Properties predicted by machine learning for possibly hypothetical materials (not simulated directly)

Q: What does ML-r²SCAN give for lanthanum scandium arsenide (LaSc4As5) (I4/m)?
A: The ΔEf is -1.59 eV/atom.

Q: What does ML-r²SCAN give for cesium silver fluoride (CsAgF4) (Immm)?
A: The ΔEf is -1.93 eV/atom.

Q: What does ML-r2SCAN+U give for MgZr3V6NiO22 (P2/c)?
A: The ΔEf is -2.75 eV/atom.

Task: estimate the ML-r²SCAN result for Rb4(OCN)I3 (P-1).
Answer: ΔEf -1.40 eV/atom